According to ML-HSE06 hybrid DFT, RbCaI3 (#62) has an electronic permittivity of 3.23.

At the ML-HSE06 hybrid DFT level, Ba2CuCaO4 (#123) shows an electronic permittivity of 4.20.

At the ML-HSE06 hybrid DFT level, CeBi3S6 (P21/m) shows an electronic permittivity of 8.3.

According to ML-HSE06 hybrid DFT, ZnLaCuTe3 (#63) has an electronic permittivity of 8.5.

According to ML-HSE06 hybrid DFT, MoSb4O12 (#139) has an electronic permittivity of 4.26.

At the ML-r²SCANh level, Ba2CdHgS4 (#14) shows an electronic permittivity of 5.13.

According to ML-r²SCANh, SrZrSb2O6 (P-3m1) has an electronic permittivity of 3.62.

At the ML-r²SCAN+U and HSE06 level, Ba2TaCrO6 (#225) shows an electronic permittivity of 4.68.

According to ML-r2SCAN meta-GGA, SrBi2O(BO3)2 (P63/m) has an electronic permittivity by r2SCAN of 4.32.

According to ML-r2SCAN meta-GGA, Tl2SrUS4 (#10) has an electronic permittivity by r2SCAN of 6.51.

According to ML-HSE06 hybrid DFT, AgCrSnS4 (#74) has an electronic permittivity of 7.64.

According to ML-r2SCAN meta-GGA, magnesium metavanadate (MgV2O6) (#55) has an electronic permittivity by r2SCAN of 4.90.

At the ML-HSE06 hybrid DFT level, Cs3GeO3(NH2) (#2) shows an electronic permittivity of 2.80.

At the ML-r2SCAN meta-GGA level, SrV2O6 (C222) shows an electronic permittivity by r2SCAN of 3.58.

At the ML-HSE06 hybrid DFT level, Y2Sn6Te8Se (P-3m1) shows an electronic permittivity of 18.0.

At the ML-HSE06 hybrid DFT level, LaAlTe3 (#40) shows an electronic permittivity of 7.23.

At the ML-r²SCAN and r²SCAN+rVV10 level, BaHgTe2 (#140) shows an electronic permittivity of 8.5.

At the ML-r2SCAN meta-GGA level, Be2SiC2 (#73) shows an electronic permittivity by r2SCAN of 7.24.

At the ML-r2SCAN meta-GGA level, La3Tb3As4P4 (Fdd2) shows an electronic permittivity by r2SCAN of 13.5.

At the ML-HSE06 hybrid DFT level, K3Mn3Al2Sb2O12 (#1) shows an electronic permittivity of 2.95.

According to ML-HSE06 hybrid DFT, SLAO (SrLaAlO4) (#63) has an electronic permittivity of 3.83.

According to ML-HSE06 hybrid DFT, Ga2S3 (I41md) has an electronic permittivity of 4.55.

According to ML-r2SCAN meta-GGA, Nd2MgSiO6 (R-3) has an electronic permittivity of 4.17.

At the ML-r2SCAN meta-GGA level, BaMgGeSe4 (#4) shows an electronic permittivity by r2SCAN of 5.21.

According to ML-r2SCAN meta-GGA, CuInSiS4 (#95) has an electronic permittivity by r2SCAN of 6.98.

At the ML-HSE06 hybrid DFT level, BaCaFe(PO4)2 (#2) shows an electronic permittivity of 2.86.

According to ML-r2SCAN meta-GGA, ordered Na0.8K0.2Cl (#71) has an electronic permittivity by r2SCAN of 2.36.

At the ML-HSE06 hybrid DFT level, Ho(NO3)3 (#14) shows an electronic permittivity of 2.51.

According to ML-HSE06 hybrid DFT, Cs2Ni2Cl3F3 (#221) has an electronic permittivity of 2.90.

At the ML-r2SCAN meta-GGA level, C10H6CdN12 (#141) shows an electronic permittivity by r2SCAN of 2.72.

At the ML-r2SCAN meta-GGA level, Ba4Nb2WO12 (#160) shows an electronic permittivity of 4.62.

According to ML-r²SCAN+U and HSE06, BaV2O5 (#59) has an electronic permittivity of 3.79.